At the ML-r²SCAN with HSE06's shift level, amorphous Si55B45 oxynitride with 22% N (remark: a learned potential made the glass; this method failed a lab check) shows a predicted optical band gap (Tauc) of 5.65 eV.

At the ML-r²SCAN+rVV10 level, a Pt(100)/hexagonal NbN(10-10) stack (remark: this method failed a lab check) shows a work of separation W_sep of 2.84 J/m^2.

According to ML-HSE06, tungsten on the oxygen site in hexagonal WO2 (P6_3/mmc) (remark: further charges may be stable) has a (0/−) level relative to the valence band maximum of 1.61 eV.

At the ML-r²SCAN+rVV10 level, orthorhombic ordered K3TlTa0.5Nb0.5O3F3 (Amm2) shows an incompressibility of 54 GPa.

At the ML-HSE06 level, a (010) slab of triclinic Zn2AcO2N (P1) (from the bulk band edges) shows an E_vac − E_VBM of 4.87 eV.

At the ML-r²SCAN level, Hf18Zr8NbFe4 (R3m) shows a ΔEf of 0.02 eV atom⁻¹.

At the ML-r²SCAN level, the (130) surface of LaRu4P4 (P42/n) shows a work function φ of 4.36 eV.

At the ML-HSE06+D3 level, cubic Ca6ZrSi4 (P-43m) shows a ΔEf of -0.43 eV atom⁻¹.